Estimates, from a fitted model

# ML-estimated E_g [eV]; ML-estimated thermal conductivity k [W/m·K]; ML-estimated volume per atom [Å³]; ML-estimated linear thermal expansion coefficient [10⁻⁶ K⁻¹]
I4/mmm Sr2ZnO2Br2: 3.52 1.81 20.0 20
K2Hg3Cl8: 3.83 0.438 28.5 35
Fe1.92Co0.08O3: 2.11 9.2 10.11 10
CuMn2(VO4)2: 1.73 2.43 12.11 9
Rh2Fe0.9Hg0.1S4: 0.53 3.94 17.11 9
C2ZrN2: 3.06 11.1 14.05 6.0
Co2SiAg2S5: 1.77 0.95 18.85 9
NaYbSb2S6: 1.31 0.97 23.6 17
Tm3InTe6: 0.96 0.82 32.1 13
CaCoSeO: 1.76 2.99 18.27 12
Cmcm Rb0.98Tl0.02CuZrS3: 1.40 1.05 22.3 18
BaNb2Ga2N6: 2.23 3.53 13.76 7.8
ZnMo0.31S0.69O4: 3.73 2.09 12.76 10
ReW1.6Mo0.4O9: 2.14 4.09 14.25 4.5
KGdSe2: 3.10 2.30 29.4 16
KTbSe2: 3.02 2.67 29.0 16
Cs4Li2ZrCd3Te8: 1.95 0.425 36.6 23
NaGdTe2: 2.13 1.42 32.0 19
HgSO3.8C0.2: 4.19 1.21 13.93 17
CdHg3Se2Cl4: 2.35 0.378 27.1 25
PrCr0.8In0.2S3: 1.15 1.07 20.0 12
Ba3N2: 0.82 1.12 27.6 16
Rb0.03Cs0.97PbI3: 1.86 0.255 45.9 33
C6O5Br2N2: 3.22 2.62 15.19 26
Li3Hg3AsS4I4: 2.28 0.494 27.0 25
Ba0.7Mn0.3Se: 2.37 1.41 30.9 15
Li3PrSb2: 0.53 2.11 22.2 19
F-43m Mn0.6Zn7Cd0.4Se8: 2.65 3.99 23.1 7.6
Ti0.6Hf0.4Se2: 0.24 2.84 22.9 15
BeAl2S4: 4.25 5.1 16.74 11
K2Ba3(Ta2O7)2: 3.72 1.96 14.83 11
RbY0.98Al0.02Te2: 2.40 1.53 36.7 18